A fitted model's guesses for real and hypothetical materials (not first-principles results)

| formula | space group | theory | phonon-limited resistivity at 300 K [μΩ cm] |
|---|---|---|---|
| Bi2Ta9Na | P4/mmm | ML-GGA-PBEsol | 77 |
| RhYSi3 | I4mm | ML-r²SCAN | 26.3 |